# Output of a DFT surrogate

Sr2Ge7O16 (No. 117), Ge-site B
functional: ML-r2SCAN with HSE06 band edges
remark: further charges may be stable
acceptor ionization energy (−/0): 1.86 eV

HgP2 (No. 96), P-site C
functional: ML-DFT-HSE06
remark: further charges may be stable
acceptor ionization energy (−/0): 0.32 eV

BPS4 (No. 23), B-site Be
functional: ML-r2SCAN+rVV10 with HSE06 band edges
remark: further charges may be stable
acceptor ionization energy (−/0): 0.92 eV

C6H17BClN (No. 4), H-on-Cl antisite defect
functional: ML-DFT-HSE06
remark: further charges may be stable
acceptor ionization energy (−/0): 5.47 eV

AlN (No. 186), Al-site Mg
functional: ML-DFT-r2SCAN
remark: further charges may be stable
acceptor ionization energy (−/0): 0.86 eV

Sr2MgBi2 (No. 36), interstitial Bi
functional: ML-DFT-HSE06
remark: further charges may be stable
acceptor ionization energy (−/0): 0.59 eV

BiB3O6 (No. 14), O-site Br
functional: ML-DD-RSH-CAM
remark: further charges may be stable
acceptor ionization energy (−/0): 5.66 eV

SrCaCd4O6 (Pm-3), interstitial O
functional: ML-r2SCAN with HSE06 band edges
remark: further charges may be stable
acceptor ionization energy (−/0): 1.66 eV

As2Se3 (No. 14), As-site Bi
functional: ML-r2SCAN+rVV10 with HSE06 band edges
remark: further charges may be stable
acceptor ionization energy (−/0): 1.78 eV

SrAu2O4 (I41/a), C on O's site
functional: ML-r2SCAN with HSE06 band edges
remark: further charges may be stable
acceptor ionization energy (−/0): 2.47 eV

Li2CoCrS4 (No. 12), Co-on-Li antisite defect
functional: ML-r2SCAN with HSE06 band edges
remark: further charges may be stable
acceptor ionization energy (−/0): 1.83 eV

LuYO2(O2) (No. 8), O-site Br
functional: ML-r2SCAN with HSE06 band edges
remark: further charges may be stable
acceptor ionization energy (−/0): 2.75 eV

SiC (R3m), C vacancy
functional: ML-r2SCAN with HSE06 band edges
remark: further charges may be stable
acceptor ionization energy (−/0): 2.83 eV

Pb2(BO3)Br (No. 150), O-site N
functional: ML-DFT-HSE06
remark: further charges may be stable
acceptor ionization energy (−/0): 1.53 eV

CaSiP2 (No. 33), Ca vacancy
functional: ML-DFT-HSE06
remark: further charges may be stable
acceptor ionization energy (−/0): 0.41 eV

CaSc2TiO6 (No. 146), Sc-site Mg
functional: ML-r2SCAN with HSE06 band edges
remark: further charges may be stable
acceptor ionization energy (−/0): 1.05 eV

Li3OsH7 (Cm), H vacancy
functional: ML-DD-RSH-CAM
remark: further charges may be stable
acceptor ionization energy (−/0): 4.38 eV

Cu(C4H4N2)(OCN) (No. 4), H vacancy
functional: ML-r2SCAN+rVV10 with HSE06 band edges
remark: further charges may be stable
acceptor ionization energy (−/0): 1.30 eV

(HXe)(BO) (No. 160), Xe vacancy
functional: ML-r2SCAN with HSE06 band edges
remark: further charges may be stable
acceptor ionization energy (−/0): 3.46 eV

Rb2HgSe2 (I4/mmm), Sm on Hg's site
functional: ML-DD-RSH-CAM
remark: further charges may be stable; 4f levels left out
acceptor ionization energy (−/0): 3.29 eV

Sr2Al2O5 (No. 55), interstitial Sr
functional: ML-r2SCAN with HSE06 band edges
remark: further charges may be stable
acceptor ionization energy (−/0): 4.43 eV

K2MgH4 (No. 139), Mg-site Sc
functional: ML-DFT-HSE06
remark: further charges may be stable
acceptor ionization energy (−/0): 4.49 eV

Mg2GaPN4 (Pmn21), interstitial N
functional: ML-DFT-HSE06
remark: further charges may be stable
acceptor ionization energy (−/0): 2.34 eV

Ga3Se2S (No. 4), Ga vacancy
functional: ML-DFT-HSE06
remark: further charges may be stable
acceptor ionization energy (−/0): 0.35 eV